ML estimates for possibly hypothetical materials

According to ML-r2SCAN meta-GGA, HfMgSc2 (space group No. 25) has a reflectance (633 nm) of 58.1 %. At the ML-r2SCAN+rVV10 level, HfSb5Y4 (space group No. 71) shows a reflectance (633 nm) of 40.3 %. At the ML-r2SCAN meta-GGA level, Mg3NiSc4 (space group No. 12) shows a reflectance (633 nm) of 54.2 %. According to ML-r2SCAN meta-GGA, BeTi (space group No. 63) has a reflectance (633 nm) of 52.4 %. According to ML-r2SCAN+rVV10, AuCaCuEu (space group No. 139) has a reflectance (633 nm) of 49.2 %. According to ML-r2SCAN meta-GGA, InMoW14 (space group No. 123) has a reflectance (633 nm) of 57.8 %. According to ML-r2SCAN meta-GGA, MgTa5N6 (space group P6/mmm) has a reflectance (633 nm) of 49.5 %. According to ML-r2SCAN meta-GGA, Co4LaZn (space group No. 123) has a reflectance (633 nm) of 59.5 %. At the ML-r2SCAN meta-GGA level, ordered Hf0.5Zr2.5In (space group No. 55) shows a reflectance (633 nm) of 58.5 %. At the ML-r2SCAN meta-GGA level, Ag4MgSc3 (space group No. 44) shows a reflectance (633 nm) of 54.2 %. According to ML-r2SCAN meta-GGA, Au3LaSn2 (space group No. 12) has a reflectance (633 nm) of 60.0 %. According to ML-r2SCAN meta-GGA, Ga5ReZn (space group No. 123) has a reflectance (633 nm) of 52.1 %. At the ML-r2SCAN meta-GGA level, La3Ni6RhZn5 (space group No. 10) shows a reflectance (633 nm) of 61.1 %. According to ML-r2SCAN meta-GGA, AlCu4Ge3Pr2 (space group No. 115) has a reflectance (633 nm) of 48.2 %. According to ML-r2SCAN meta-GGA, La3O5Zn (space group P63/mcm) has a reflectance (633 nm) of 10.4 %. At the ML-r2SCAN meta-GGA level, LaPd4Au (space group P4/mmm) shows a reflectance (633 nm) of 51.8 %. At the ML-r2SCAN meta-GGA level, Al15ScTb4 (space group No. 166) shows a reflectance (633 nm) of 59.5 %. At the ML-r2SCAN meta-GGA level, Mo8NTa3 (space group No. 71) shows a reflectance (633 nm) of 58.4 %. According to ML-r2SCAN meta-GGA, AlCoTiZn (space group No. 216) has a reflectance (633 nm) of 52.5 %. At the ML-r2SCAN meta-GGA level, NaZr2Ti2GaO6 (space group P6/mmm) shows a reflectance (633 nm) of 41.5 %. According to ML-r2SCAN+rVV10, AsPTe4Y2 (space group No. 10) has a reflectance (633 nm) of 46.5 %. According to ML-r2SCAN meta-GGA, Cu9NiSc2Sn3Zn3 (space group No. 12) has a reflectance (633 nm) of 60.4 %. According to ML-r2SCAN meta-GGA, Zr3Si5 (space group R3c) has a reflectance (633 nm) of 54.2 %. According to ML-r2SCAN meta-GGA, AuLaMnSc (space group No. 131) has a reflectance (633 nm) of 57.6 %. At the ML-r2SCAN meta-GGA level, Ag4Te (space group No. 87) shows a reflectance (633 nm) of 54.1 %. At the ML-r2SCAN meta-GGA level, Ge3Lu4Pt4Sb (space group No. 15) shows a reflectance (633 nm) of 47.1 %. According to ML-r2SCAN meta-GGA, PtTi4W (space group No. 123) has a reflectance (633 nm) of 61.5 %. At the ML-r2SCAN meta-GGA level, B2Co3Ho (space group No. 191) shows a reflectance (633 nm) of 55.9 %. According to ML-r2SCAN meta-GGA, PSiZn (space group No. 194) has a reflectance (633 nm) of 37.3 %. At the ML-r2SCAN meta-GGA level, Al6BaGe2 (space group No. 123) shows a reflectance (633 nm) of 71.3 %. At the ML-r2SCAN meta-GGA level, Au4InSnZn2 (space group No. 166) shows a reflectance (633 nm) of 81.6 %. At the ML-r2SCAN meta-GGA level, MgPdRhSi (space group No. 216) shows a reflectance (633 nm) of 48.4 %.